Approximate values: calculated results with some random noise added.

For an oxygen–hydrogen defect pair (O_N–Hᵢ) in Si₂N₂O (Cmc2₁) (remark: O_N–H_i(+2) is lower with its parts further apart), we find the approximate HSE06 hybrid DFT metastable E_CBM - E(+/2+) to be 3.10 eV.
The approximate r2SCAN meta-GGA number for the change in ΔE_v and ΔE_c (GaP − Si) of the GaP/Si(001) heterojunction with Sn replacing an interfacial Si atom (0.84×10¹⁴ per cm²) is 0.0 eV.
Using approximate HSE06 hybrid DFT, we find that the migration barrier along [0 0 1] for Sbᵢ migration in α-quartz GeO₂ (+3 charge state) is about 1.0 eV.
The approximate r2SCAN meta-GGA migration barrier along [0 0 1] for Crᵢ migration in α-quartz GeO₂ (+3 charge state, unpaired electrons: 3) is about 0.7 eV.
Turning to Hfᵢ migration in orthorhombic YF₃ (+4 charge state) (remark: The lowest form's or the saddle's largest moves, in the smaller cell and then in HSE06, add up to over 0.8 Å, so HSE06's value is less sure), the approximate r2SCAN meta-GGA upper bound on the 3D migration barrier amounts to about 2.27 eV.
Turning to Cd substituting for Ga or In at the In₀.₂₅Ga₀.₇₅N/GaN(0001) interface (2.85×10¹⁴ per cm²) (remark: a nearly equal site gives another shift), the approximate HSE06 hybrid DFT shift of the VBO and CBO (In₀.₂₅Ga₀.₇₅N − GaN) amounts to about 0.3 eV.
With approximate r2SCAN meta-GGA, the mean segregation energy ΔE_seg per point defect for the second structural variant of the Σ19(116) boundary in molybdenum with sulfur segregated to interstitial position 2 is -2.3 eV.
Density functional theory with approximate dielectric-dependent hybrid with spin–orbit coupling puts the electron barrier from Ba₀.₅Sr₀.₅TiO₃ into BaHf₀.₂₅Ti₀.₇₅O₃ for Ba0.5Sr0.5TiO3/BaHf0.25Ti0.75O3 on Ba0.5Sr0.5TiO3(001) (remark: this method failed a lab check: barrier for electrons) at -0.12 eV.
Turning to an interstitial fluorine atom at the interface of In₀.₅Al₀.₅P grown on (001)-oriented In₀.₅Ga₀.₅P (1.55×10¹⁴ per cm²), the approximate HSE06 hybrid DFT impurity transfer energy from bulk In₀.₅Ga₀.₅P to bulk In₀.₅Al₀.₅P amounts to -0.82 eV.
For Coᵢ migration in rutile GeO₂ (+2 charge state, unpaired electrons: 1) (remark: By the program's test, r2SCAN's top is a crossing of two electronic states, and not a smooth saddle; If the spin changes on the way, to 3 unpaired electrons, the barrier in r2SCAN could be as low as 0.66 eV; If the spin changes on the way, to 3 unpaired electrons, the barrier in HSE06 could be as low as 0.41 eV), approximate HSE06 hybrid DFT gives the migration barrier along [0 0 1] as about 1.0 eV.
Here the impurity transfer energy from bulk In₀.₅Ga₀.₅As to bulk In₀.₅Al₀.₅As for Cu as an interstitial at the interface of In0.5Al0.5As on In0.5Ga0.5As(001) (1.44×10¹⁴ per cm²) is given by approximate r2SCAN meta-GGA as about 0.1 eV.
Modelling the In₀.₀₆₂₅Al₀.₅Ga₀.₄₃₇₅N–aluminum nitride heterointerface on a (0001) Al₀.₃₇₅Ga₀.₆₂₅N substrate (remark: this method failed a lab check: barrier for holes) with approximate HSE06 with spin–orbit coupling, one finds that the hole barrier from In₀.₀₆₂₅Al₀.₅Ga₀.₄₃₇₅N into AlN is 0.19 eV.
The table lists the approximate r2SCAN meta-GGA E(impurity at interface) − E(impurity in bulk Ge) for interstitial chlorine at the interface of germanium grown on (001)-oriented Si₀.₂₅Ge₀.₇₅ (1.59×10¹⁴ per cm²) (remark: another sort of site lies lower; the alloy is an ordered stand-in) as about -0.19 eV.
We consider Agᵢ migration in rutile GeO₂ (+1 charge state), for which the approximate r2SCAN meta-GGA upper bound on the 3D migration barrier is about 1.97 eV.
According to approximate HSE06 with spin–orbit coupling, the hole barrier from AlAs₀.₅₆₂₅P₀.₂₅Sb₀.₁₈₇₅ into Ge for the AlAs₀.₅₆₂₅P₀.₂₅Sb₀.₁₈₇₅–germanium heterointerface on a (110) Ge substrate equals -0.88 eV.
